Rough figures, taken from calculations and perturbed at random.

The valence band offset ΔE_v (positive if lower in the top layer) obtained with approximate r2SCAN+rVV10 with HSE06 band edges for In2Se3-oct on Bi2Te2S (remark: this method failed a lab check: barrier for holes) is about 1.3 eV.
Density functional theory with approximate r2SCAN+rVV10 with HSE06 band edges puts the valence band offset ΔE_v (positive if lower in the top layer) for a bilayer with BiOCl on top of ZrNBr (remark: this method failed a lab check: barrier for holes) at about 1.24 eV.
If you need the valence band offset ΔE_v (positive if lower in the top layer) for a bilayer with GaS on top of ZrNI (remark: this method failed a lab check: barrier for holes), approximate r2SCAN+rVV10 with HSE06 band edges gives about 1.13 eV.
System: a bilayer with BN on top of HfSeS (remark: this method failed a lab check: barrier for holes); functional: approximate r2SCAN+rVV10 with HSE06 band edges; valence band offset ΔE_v (positive if lower in the top layer): 0.28 eV.
Method: approximate r2SCAN+rVV10 with HSE06 band edges; property: valence band offset ΔE_v (positive if lower in the top layer); structure: MoTeSe on GeSe (remark: this method failed a lab check: barrier for holes); value: 0.7 eV.
The approximate r2SCAN+rVV10 with HSE06 band edges data give the valence band offset ΔE_v (positive if lower in the top layer) for PdS2 on WSSe (remark: this method failed a lab check: barrier for holes) as 0.82 eV.
Property: valence band offset ΔE_v (positive if lower in the top layer); system: a bilayer with WS2 on top of MoSeS (remark: this method failed a lab check: barrier for holes); approximate r2SCAN+rVV10 with HSE06 band edges value: -0.7 eV.
With exchange and correlation described by approximate r2SCAN+rVV10 with HSE06 band edges, the valence band offset ΔE_v (positive if lower in the top layer) for a bilayer with ZrSSe on top of PdSe2 (remark: this method failed a lab check: barrier for holes) is 0.64 eV.
Question: For a bilayer with PtTeS on top of CdPSe3 (remark: this method failed a lab check: barrier for holes), what is the valence band offset ΔE_v (positive if lower in the top layer) in approximate r2SCAN+rVV10 with HSE06 band edges? Answer: about 0.13 eV.
In this work, the valence band offset ΔE_v (positive if lower in the top layer) for a bilayer with ZrS3 on top of InSe (remark: this method failed a lab check: barrier for holes) at the approximate r2SCAN+rVV10 with HSE06 band edges level is about -0.2 eV.
The valence band offset ΔE_v (positive if lower in the top layer) that approximate r2SCAN+rVV10 with HSE06 band edges assigns to a bilayer with HfNI on top of SnS (remark: this method failed a lab check: barrier for holes) is 0.34 eV.
Applied to LaOCl on HgI2 (remark: this method failed a lab check: barrier for holes), approximate r2SCAN+rVV10 with HSE06 band edges gives the valence band offset ΔE_v (positive if lower in the top layer) as about 1.78 eV.
